crystal	space group	case	theory	remark	result
W alloyed with Ta (T = 700 K)	-	-	ML-DFT (r2SCAN)	-	free energy of segregation to grain boundaries -0.20 eV
Ti5Cr3Ge2C3	P3m1, #156	-	ML-DFT (r2SCAN)	-	formation energy -0.60 eV/atom
Rb3Cd3HgAu5S8	C2/c, #15	(10-1) surface, from the bulk band edges	ML-hybrid DFT (HSE06)	-	ionization energy 5.40 eV
Ge17Se2	R-3m	-	ML-DFT (r2SCAN)	-	predicted band gap 0.11 eV
junction between In0.8125Ga0.1875As and In0.4375Ga0.5625As0.9375Sb0.0625 on a (001) InP substrate	-	-	ML-HSE06 with spin–orbit coupling	this method failed a lab check	hole barrier from the first layer into the second 0.00 eV
1L-α-In2Se3 (tetrahedral In down) supported on NiSi2 (110)	-	-	ML-r2SCAN+rVV10	-	unrelaxed work of separation 0.33 J/m²
Ba2BeZnF8 (barium beryllium zinc fluoride)	Cc, #9	interstitial F	ML-hybrid DFT (HSE06)	further charges may be stable	transition level above valence band (+1/0) 0.72 eV
ordered Cs0.5Rb0.5Al4F13	P21/m, #11	(001) surface, from the bulk band edges	ML-DFT (r2SCAN)	-	ionization energy 9.12 eV